Estimated by a model fitted to DFT

[estimated HSE06] 2H-WSe2 in P63/mmc, S on the Se site complexed with Cd on the W site: binding energy (Cd(W)^{-3} + S(Se)^{0} ⇌ (Cd(W)-S(Se))^{-3}, positive if bound) = 0.14 eV
[estimated HSE06] 2H-MoS2 in P63/mmc, Na in an interstitial position complexed with In on the Mo site: binding energy (In(Mo)^{-2} + Na(i)^{+1} ⇌ (In(Mo)-Na(i))^{-1}, positive if bound) = 0.82 eV
[estimated HSE06] α-quartz SiO2 in P3221, C in an interstitial position complexed with Cu on the Si site: binding energy (Cu(Si)^{-1} + C(i)^{+1} ⇌ (Cu(Si)-C(i))^{0}, positive if bound) = 4.33 eV
[ML-predicted HSE06] wurtzite AlN in P63mc, Co in an interstitial position complexed with Mo on the Al site: binding energy (Mo(Al)^{+2} + Co(i)^{+2} ⇌ (Mo(Al)-Co(i))^{+4}, positive if bound) = -1.61 eV
[estimated HSE06] α-Al2O3 in R-3c, Cr in an interstitial position complexed with Cl on the O site: binding energy (Cl(O)^{+1} + Cr(i)^{0} ⇌ (Cl(O)-Cr(i))^{+1}, positive if bound) = 0.4 eV
[ML-predicted HSE06] wurtzite GaN in P63mc, In on Ga's site next to a vacancy of N: binding energy (In(Ga)^{0} + V(N)^{+1} ⇌ (In(Ga)-V(N))^{+1}, positive if bound) = 0.57 eV
[ML-HSE06] ordered Hf0.5Zr0.5O2 in Pc, K in an interstitial position complexed with S on the O site, ordered alloy: binding energy (S(O)^{0} + K(i)^{+1} ⇌ (S(O)-K(i))^{+1}, positive if bound) = 0.15 eV
[ML-estimated HSE06] HfO2 in Pca21, W on Hf's site next to interstitial O: binding energy (W(Hf)^{-4} + O(i)^{-2} ⇌ (W(Hf)-O(i))^{-6}, positive if bound) = -0.12 eV
[estimated HSE06] diamond-cubic Ge, substitutional Zn impurity complexed with a substitutional Bi impurity: binding energy (Bi(Ge)^{+1} + Zn(Ge)^{-2} ⇌ (Bi(Ge)-Zn(Ge))^{-1}, positive if bound) = 0.8 eV
[ML-HSE06] sinoite (Si2N2O), H in an interstitial position complexed with Ni on the Si site: binding energy (Fermi level at the valence band maximum, positive if bound) = 0.69 eV
[surrogate HSE06] 4H-SiC in P63mc, Al on Si's site next to interstitial Na: binding energy (Al(Si)^{-1} + Na(i)^{+1} ⇌ (Al(Si)-Na(i))^{0}, positive if bound) = 0.63 eV
[ML-predicted HSE06] argutite (GeO2), Ni in an interstitial position complexed with K on the Ge site: binding energy (K(Ge)^{-1} + Ni(i)^{+2} ⇌ (K(Ge)-Ni(i))^{+1}, positive if bound) = 1.8 eV
[surrogate HSE06] diamond cubic Si, Mn in an interstitial position complexed with Co in an interstitial position: binding energy (Co(i)^{+1} + Mn(i)^{0} ⇌ (Co(i)-Mn(i))^{+1}, positive if bound) = 0.47 eV
[ML-predicted HSE06] β-Ga2O3, I on the O site complexed with C on the Ga site: binding energy (C(Ga)^{+1} + I(O)^{+1} ⇌ (C(Ga)-I(O))^{+2}, positive if bound) = 0.74 eV
[ML-predicted HSE06] InGaZnO4 in P2/m, La on the In site complexed with I on the O site, ordered alloy: binding energy (Fermi level at the valence band maximum, positive if bound) = 0.23 eV
[ML-estimated HSE06] zinc-blende CdTe in F-43m, W on Cd's site next to interstitial F: binding energy (neutral defects, positive if bound) = 1.28 eV
[surrogate HSE06] monoclinic ZrO2 in P21/c, Ca on Zr's site next to P on O's site: binding energy (neutral defects, positive if bound) = 4.09 eV